Formula & Space group & Theory & ΔH$_{f}$ [eV/atom] \\
\hline
MnNiRh$_{2}$ & I-4m2 & ML-r2SCAN & -0.17 \\